Compound & Space group & Case & Functional & Remark & Result \\
\hline
crystalline Y3Ir on top of amorphous HfO2, with 2 interfacial O atoms per nm² & - & - & ML-r²SCAN & a learned potential made the glass; this method failed a lab check & metal gate effective work function 3.4 eV \\
Ru (0001)/monolayer GeS contact & - & - & ML-r2SCAN+rVV10 & - & W_ad (unrelaxed) 2.5 J/m^2 \\
glassy tantalum-selenium (17 at.% Ta and 83 at.% Se) & - & - & ML-r2SCAN+rVV10 & a learned potential made the glass & elastic modulus 19 GPa \\
body-centered cubic Ta & - & Mg as a dilute alloying solute & ML-r²SCAN & - & ΔH_sol (elemental solute reference) 1.2 eV \\
C6CoN6Rb3 & P21/c, No. 14 & - & ML-r²SCAN & - & compression modulus 17 GPa \\
Pd2Ge on AlN(000-1) & - & - & ML-r²SCAN & - & specific interface energy γ_i 2.3 J/m^2 \\
Al2MgP4Si & I-4, No. 82 & Al vacancy hopping, ion charge: 2, path: the easiest & ML-r2SCAN on a learned potential's paths & - & migration barrier 1.5 eV \\
Zn3In2O6 & P1 & O migration by the vacancy mechanism, charge: 2, path: the easiest & ML-r2SCAN on a learned potential's paths & - & migration barrier 1.1 eV \\
amorphous Ta53Al47 oxide & - & - & ML-r²SCAN & a learned potential made the glass & per-atom formation energy -3.0 eV/atom \\
Rh5GaSn2 & Pbam & - & ML-r²SCAN & - & intraband plasma frequency 2.4 eV \\
ordered KRb0.5Na0.5CrO4 & C2/c, No. 15 & - & ML-r²SCAN & - & predicted energy band gap 3.2 eV \\
K3O8P2Sc & P-3, No. 147 & - & ML-HSE06 & without LO-TO splitting & maximum zone-center phonon frequency (no LO-TO splitting) 1170 1/cm \\
In0.1875Al0.3125Ga0.5Sb–In0.375Ga0.625P heterointerface on a (001) InP substrate & - & - & ML-HSE06 + SOC & this method failed a lab check & E_c(In0.375Ga0.625P) - E_c(In0.1875Al0.3125Ga0.5Sb) -0.3 eV \\
NSb2Se(10-14) surface & R-3m, No. 166 & - & ML-r2SCAN+rVV10 & - & work function Φ 4.2 eV \\
Hf4ZnC2Sb & P-6m2 & (0001) surface & ML-r²SCAN & - & adsorption energy E_ads of H at the r2SCAN level -1.4 eV \\
tetragonal Ba3In2O6 (001) deposited on cubic Cu3VS4 (100) & - & - & ML-r2SCAN+rVV10 with HSE06 band edges & - & E_v(Ba3In2O6) - E_v(Cu3VS4) -0.3 eV \\
AlGaAs2 (001)/Hf5Ga3 interface & - & - & ML-r2SCAN with HSE06 band edges & this method failed a lab check & electron injection barrier 0.8 eV \\
CuInP4Si4 & P1, No. 1 & Si-on-In antisite defect & ML-r2SCAN with HSE06 band edges & further charges may be stable & donor level (+/0) above E_v 1.4 eV \\
ordered CdSe0.25Te0.75 & P-43m, No. 215 & Te-on-Cd antisite defect & ML-HSE06 & further charges may be stable & acceptor level (0/−) above E_v 1.3 eV \\
Au3La3Ni2 & C2/m, No. 12 & - & ML-r²SCAN & - & intraband plasma frequency 3.0 eV \\
Rb3BSb2 & C2/c & (110) surface, from the bulk band edges & ML-HSE06 & - & valence band maximum below the vacuum level 3.3 eV \\
Mg7Sb15Sn14 & C2, No. 5 & - & ML-r2SCAN+rVV10 & - & formation energy per atom -0.1 eV/atom \\
GeO5Y2 & P-1, No. 2 & - & ML-r²SCAN & - & predicted energy band gap 4.4 eV \\
InP (100)/YPt2 interface & - & - & ML-r2SCAN with HSE06 band edges & this method failed a lab check & electron injection barrier 0.1 eV \\